Surrogate-model predictions

formula; theory; remark; work of separation [J/m²]
PdGe(101) deposited on PtGe₂(110); surrogate r2SCAN+rVV10; -; 1.76
MnF₂(100) deposited on AgScO₂(01-12); surrogate r2SCAN+rVV10; -; 0.81
ScVO₄(100) deposited on BAs(111)A; surrogate r2SCAN+rVV10; -; 1.54
WC(10-10) deposited on ScTe(10-11); surrogate r2SCAN+rVV10; -; 2.57
TiC(001) with a Re(0001) overlayer; surrogate r2SCAN+rVV10; this method has passed no lab check, and failed one on pairs that react; 3.98
YZn(100) deposited on CsCl(100); surrogate r2SCAN+rVV10; this method failed a lab check: work of separation; 0.71